Machine-learning estimates, not calculations

formula & case & theory & result \\
\hline
monoclinic HfO2 & complex of Nb at a Hf site and Nb in place of one Hf atom & estimated HSE06 & stabilization energy of the pair in Nb_Hf(0) + Nb_Hf(0) → Nb_Hf–Nb_Hf(0) 0.13 eV \\
α-Al2O3 & Ca_Al substitution next to a Sn atom occupying an Al site & estimated HSE06 & binding energy (positive if they attract) (Fermi level at mid-gap) 0.62 eV \\